{"compound": "Mg2AlO2(BO3)", "space_group": "Pbam", "system": "(201) facet", "method": "ML-r2SCAN+rVV10", "valence band maximum below the vacuum level [eV]": 5.81}
{"compound": "Ge0.43Ta0.42Al0.15O2.135 glass", "method": "ML-r2SCAN+rVV10", "remark": "a learned potential made the glass", "Young modulus [GPa]": 74}
{"compound": "Ba2SnTe3", "space_group": "C2/c", "method": "ML-r2SCAN+rVV10", "hole mass [mₑ]": 1.54}
{"compound": "K2Se(110)/Cu(111) interface", "method": "ML-r2SCAN+rVV10", "remark": "this method failed a lab check", "work of separation [J/m2]": 0.96}
{"compound": "amorphous As31Se8S61", "method": "an ML model of a learned potential", "density ρ [g/cc]": 2.93}
{"compound": "monolayer ZrSe2 on PtTe", "method": "ML-r2SCAN+rVV10", "unrelaxed work of adhesion [J/m2]": 0.30}
{"compound": "YRh2P2", "space_group": "I4/mmm", "system": "neutral point defect Vac_Y, in the yttrium-rich limit", "method": "ML-r2SCAN meta-GGA", "ΔE_f [eV]": 3.40}
{"compound": "Mg0.625Hg0.375Se/Ga0.25In0.75As (substrate: InP(001))", "method": "ML-HSE06 + SOC", "remark": "this method failed a lab check", "E_c(In0.75Ga0.25As) - E_c(Hg0.375Mg0.625Se) [eV]": -0.28}
{"compound": "amorphous Si53Zn28Zr19 oxide", "method": "ML-r2SCAN with HSE06's shift", "remark": "a learned potential made the glass; this method failed a lab check", "predicted band gap energy by the Tauc method [eV]": 5.51}
{"compound": "amorphous C34Si53B8O5 at 2.272 g/cm³", "method": "ML-r2SCAN+rVV10", "remark": "a learned potential made the glass", "per-atom formation energy [eV per atom]": 0.12}
{"compound": "Ga0.6875In0.3125As/Al0.8125Ga0.1875As0.8125Sb0.1875 (substrate: GaAs(001))", "method": "ML-HSE06 + SOC", "remark": "this method failed a lab check", "E_c(Al0.8125Ga0.1875As0.8125Sb0.1875) - E_c(In0.3125Ga0.6875As) [eV]": 0.44}
{"compound": "LaRh2(110) on top of CaF2(111)", "method": "ML-r2SCAN+rVV10 with HSE06 band edges", "remark": "this method failed a lab check", "Schottky barrier Φ_n [eV]": 2.61}
{"compound": "C6H18I2CoN18O4", "space_group": "P1", "method": "ML-HSE06 hybrid DFT", "predicted bandgap energy [eV]": 3.54}
{"compound": "MnFe3CuS2O10F3", "space_group": "P-4m2", "method": "ML-r2SCAN+U", "G-modulus [GPa]": 42.3}
{"compound": "Na2Ta3Zn2NO7", "space_group": "P-1", "method": "ML-r2SCAN meta-GGA", "m_e* [mₑ]": 0.89}
{"compound": "LaNbO4(010) on a Si(100) substrate", "method": "ML-r2SCAN+rVV10 with HSE06 band edges", "E_v(LaNbO4) - E_v(Si) [eV]": -4.02}
{"compound": "Ge12Se34Te54 glass", "method": "ML-r2SCAN+rVV10", "remark": "a learned potential made the glass", "density ρ [g/cc]": 5.11}
{"compound": "Be2NF", "space_group": "P1", "method": "ML-HSE06 hybrid DFT", "predicted bandgap energy [eV]": 5.37}
{"compound": "La2Zn2BN3", "space_group": "Pmmn", "method": "ML-r2SCAN meta-GGA", "formation enthalpy [eV per atom]": -1.04}
{"compound": "NaTaO3(010) covered by Pt(001)", "method": "ML-r2SCAN+rVV10 with HSE06 band edges", "Schottky barrier Φ_n [eV]": 1.13}
{"compound": "Cu2MgSiSe3S", "space_group": "Cm", "system": "point defect Ag_Mg, at the allowed chemical potentials that minimize its formation energy", "method": "ML-r2SCAN with HSE06 band edges", "remark": "further charges may be stable", "defect formation energy at mid-gap [eV]": -0.20}
{"compound": "PbZrO3(100) on a CuGaSe2(110) substrate, coincidence cell 2", "method": "ML-r2SCAN+rVV10 with HSE06 band edges", "E_v(PbZrO3) - E_v(CuGaSe2) [eV]": -0.79}
{"compound": "Zn7CrNi", "space_group": "I4/mmm", "method": "ML-r2SCAN meta-GGA", "ω_p [eV]": 5.01}
{"compound": "amorphous Mg oxynitride with 32% N", "method": "ML-r2SCAN meta-GGA", "remark": "a learned potential made the glass", "predicted E_g (with band tails) [eV]": 2.03}